* Rh3Hf (space group Pmmn, orthorhombic): ML-r²SCAN elastic constant (C12) 168 GPa
* Ba2Cu2PdO2S2 (space group I4/mmm): ML-r²SCAN elastic constant (C12) 74 GPa
* RbCa2IF8 (space group Fm-3m, cubic): ML-r²SCAN elastic constant (C12) 33 GPa
* TiSn2RuO4 (space group R-3m, rhombohedral): ML-r2SCAN+U elastic constant (C12) 101 GPa
* SrPF7 (space group P-1, triclinic): ML-r²SCAN elastic constant (C12) 24 GPa
* La3Pd2Ga9 (space group Immm, orthorhombic): ML-r²SCAN elastic constant (C12) 59 GPa
* YPd3As2 (space group C2/m): ML-r²SCAN elastic constant (C12) 103 GPa
* Ti4Tl8In3Hg3O16 (space group P1, triclinic): ML-r²SCAN elastic constant (C12) 28 GPa
* CuGa5 (space group P4/mmm): ML-r²SCAN elastic constant (C12) 61 GPa
* MoPd2V (space group P4/mmm): ML-r²SCAN elastic constant (C12) 114 GPa
* Y2RhPtAl4 (space group Amm2): ML-r²SCAN elastic constant (C12) 100 GPa
* Ag2Pd2Pb (space group P4/mbm, tetragonal): ML-r²SCAN elastic constant (C12) 95 GPa